# Neural-network predictions for materials that may not exist

compound, space group, theory, effective mass of electrons [m₀]
WMnCuO6, C2, ML-r2SCAN+U, 3.9
AcGd3In9Ga3S24, R-3, ML-DFT-r2SCAN, 0.40
In3Ta3LiRb2Cl18, P-31c, ML-r2SCAN+rVV10, 9.9
InLi6BSe6, Imm2, ML-DFT-r2SCAN, 0.51
C18H26Lu2Ga2O20, P-1, ML-r2SCAN+rVV10, 8.4
RhBi29Se21S22, Pmc2_1, ML-DFT-r2SCAN, 0.38
BaNaTe2, P21/c, ML-r2SCAN+rVV10, 0.59
OsK2Br2Cl4, Imm2, ML-r2SCAN+rVV10, 6.6
ScVLiSe3, P2_1/m, ML-DFT-r2SCAN, 1.39
CuBiS3, Pnma, ML-DFT-r2SCAN, 0.72
Cs2NCl5, I4mm, ML-r2SCAN+rVV10, 2.37
Cs2PdICl3, Amm2, ML-r2SCAN+rVV10, 1.10
SrMn2Ga4O14, P-1, ML-r2SCAN+U, 8.2
Hf3Zr9Se2O29, P-1, ML-r2SCAN+rVV10, 4.1
C9H8ClSeO3, P-1, ML-r2SCAN+rVV10, 5.0
HfBa2Te2S2, I4/mmm, ML-r2SCAN+rVV10, 0.269
NiEuSrO2Br2, P-1, ML-DFT-r2SCAN, 4.5
HGaO2, Pna2_1, ML-DFT-r2SCAN, 0.39
RuCaF6, C2/m, ML-r2SCAN+rVV10, 22.0
Cu2Fe4TiK2Cl18, P-3, ML-r2SCAN+U+rVV10, 13.0
NASICON-type CuTi2P3O12, -, ML-DFT-r2SCAN, 12.8
LiNbO3, R3c, ML-r2SCAN+U, 2.01
Lu2Sr3Si3O12, P2_1, "ML-r2SCAN, without spin-orbit coupling, over all directions", 0.47
Ga8MnTiO13, P31c, ML-DFT-r2SCAN, 0.43